Estimated by a model fitted to DFT

Compound, Symmetry, System, Theory, Remark, Result
CaF2, Fm-3m, Ba on Ca's site next to interstitial Be, ML-predicted HSE06, shallow levels aren't counted, transition level below conduction band (+2/0) 2.91 eV
baddeleyite (ZrO2), -, "extra, interstitial carbon atom next to interstitial hydrogen", ML-predicted HSE06, shallow levels aren't counted, transition level below conduction band (-1/-3) 0.5 eV
zinc-blende GaAs, -, single Mn interstitial in the first coordination shell of In at a site normally held by Ga, ML-estimated HSE06, shallow levels aren't counted, transition level below conduction band (+1/0) 0.47 eV
wurtzite AlN, -, Ge on Al's site next to interstitial Cl, ML-HSE06, shallow levels aren't counted, E_C − ε(0/-2) 0.68 eV
bixbyite In2O3, Ia-3, O interstitial paired with the Na-on-In substitution at nearest-neighbour distance, ML-predicted HSE06, shallow levels aren't counted, 0/-1 transition level relative to the CBM (downward) 0.95 eV
cubic Sc2O3, -, Mo_Sc-Te_O complex, ML-estimated HSE06, shallow levels aren't counted, charge transition level (0/-1) below the conduction band minimum 0.87 eV
rutile TiO2, -, single Fe interstitial immediately neighbouring substitutional N on the O site, surrogate HSE06, shallow levels aren't counted, transition level below conduction band (+7/+5) 1.94 eV
α-Al2O3, -, molybdenum substituting for aluminum next to a chromium atom at an interstitial site, estimated HSE06, shallow levels aren't counted, distance of the +5/+4 level below the conduction band 7.02 eV
silicon, -, single Pd atom replacing Si adjacent to Au occupying one Si site, ML-HSE06, shallow levels aren't counted, E_C − ε(0/-1) 0.54 eV
m-HfO2, -, Mo on the Hf sublattice adjacent to Ti at a site normally held by Hf, ML-predicted HSE06, shallow levels aren't counted, transition level below conduction band (+1/0) 2.43 eV
ZrSiO4, I41/amd, "extra, interstitial H atom beside Be at a Zr site", estimated HSE06, shallow levels aren't counted, +2/+1 transition level relative to the CBM (downward) 6.34 eV
2H-WSe2, P63/mmc, Zn_W-V_Se complex, surrogate HSE06, shallow levels aren't counted, distance of the -2/-3 level below the conduction band 0.07 eV
h-BN, P63/mmc, C on N's site next to Ta on B's site, ML-estimated HSE06, shallow levels aren't counted, 0/-1 transition level relative to the CBM (downward) 1.1 eV
zinc-blende InP, -, Al substituting for In adjacent to the Ni_i defect, ML-estimated HSE06, shallow levels aren't counted, +1/0 thermodynamic level below the CBM 0.96 eV
HfSiO4, I41/amd, In substituting for Si and an extra Cu atom between lattice sites side by side, ML-HSE06, shallow levels aren't counted, depth of the 0/-2 level below the CBM 1.28 eV
orthorhombic Si2N2O, -, complex of Te in place of one O atom and interstitial Cu, ML-HSE06, shallow levels aren't counted, distance of the +3/+2 level below the conduction band 6.49 eV
β-SiC, -, first-neighbour pair formed by the Sr-on-Si substitution and Mo substituting for Si, ML-estimated HSE06, shallow levels aren't counted, distance of the +1/0 level below the conduction band 1.62 eV
β-Si3N4, -, nearest-neighbour pair of a single Sn atom replacing Si and Si on the N sublattice, ML-predicted HSE06, shallow levels aren't counted, transition level below conduction band (+1/-1) 3.16 eV
bixbyite Y2O3, -, Sn_Y-V_O complex, ML-HSE06, shallow levels aren't counted, transition level below conduction band (+2/+1) 2.73 eV
β-Ga2O3, -, arsenic replacing an oxygen atom next to sodium replacing a gallium atom, ML-predicted HSE06, shallow levels aren't counted, depth of the +4/+3 level below the CBM 3.31 eV
B1 MgO, -, I on O's site next to Sc on Mg's site, ML-predicted HSE06, shallow levels aren't counted, depth of the +3/+2 level below the CBM 6.5 eV
α-quartz SiO2, P3221, nearest-neighbor pair of interstitial Na and substitutional Mg on the Si sublattice, ML-predicted HSE06, shallow levels aren't counted, distance of the +1/0 level below the conduction band 6.32 eV
wurtzite GaN, -, Nb_Ga-V_Ga pair, ML-HSE06, shallow levels aren't counted, distance of the +2/+1 level below the conduction band 2.88 eV
zinc-blende ZnS, F-43m, N_S substitutional defect and a single Zn vacancy side by side, ML-estimated HSE06, shallow levels aren't counted, E_C − ε(-2/-3) 1.41 eV